Approximate values from a learned model for possibly hypothetical materials (not first-principles results).

TbZnGa2 (space group Cmcm)
functional: ML-r²SCAN
absorption cross section per particle volume (C_abs/V) for a small sphere immersed in water, 400 to 700 nm: 10.6 μm²/μm³

strontium cobalt palladium phosphide (SrCoPdP₂) (space group C2/m)
functional: ML-r²SCAN
remark: probably metallic, and in good metals electrons carry most of the heat
κ_L,min: 0.86 W m-1 K-1

Sc₂AlGaTe₂C₂ (space group R3m)
functional: ML-r²SCAN
Fermi-level density of states: 0.181 per eV per atom

Zr2Nb10NiAu3 (space group I4/mmm)
functional: ML-r²SCAN
ε″ (interband, 0.75 eV): 79

SrGaSiH (space group P3m1), at a temperature of 300 K
functional: ML-r²SCAN
wave-like tunneling share of κ_L in percent: 0.8

Lu3In7Te2 (space group P-1)
functional: ML-r²SCAN
net magnetic moment μ: 0.000 μ_B/atom

barium strontium aluminum arsenide (Ba₂SrAl₂As₄) (space group C2/m)
functional: ML-r2SCAN+rVV10 shifted to the HSE06 gap
ideal solar cell efficiency for a 0.5 μm thick absorber with direct absorption only: 18.3 %

SrCrAg₂RuO₇ (space group P1)
functional: ML-r2SCAN+rVV10
valence band DOS mass: 4.4 m0

tin molybdenum oxide (SnMoO₄) (space group Pnna)
functional: ML-r2SCAN shifted to the HSE06 gap
estimated absorption edge offset above E_g: 0.145 eV

Ba2Au5Al4 (space group I-4)
functional: ML-r²SCAN
Fermi-level density of states: 0.423 per eV per atom

Ra₅As₂O₂ (space group Fmmm)
functional: ML-r2SCAN+rVV10
estimated smallest valence-to-conduction band separation at the same k-point: 0.84 eV

magnesium vanadium oxide (Mg₃V₂O₈) (space group R-3m), Ni dopant on a Mg site (Ni_Mg)
functional: ML-HSE
remark: further charges may be stable
(+1/0) defect level below the bottom of the conduction band: 3.85 eV